Surrogate-model predictions

A defect pair of a P dopant on an O site and the Ga self-interstitial in monoclinic Ga2O3 was studied in estimated HSE06, where its E_b (energy cost of separating the pair) for P_O[+] + Ga_i[3+] → (P_O-Ga_i)[4+] equals -0.31 eV.

Within ML-estimated HSE06, a defect pair of a Lu dopant on a Hf site and a Cu interstitial in polar orthorhombic HfO2 (space group Pca2_1, No. 29) is found to have an E_b (energy cost of separating the pair) for Fermi level at the host's own trapped hole's level of 0.2 eV.

A defect pair of a Se dopant on an O site and an O vacancy in low quartz (SiO2) was studied in surrogate HSE06, where its E_b (energy cost of separating the pair) for neutral defects equals 0.64 eV.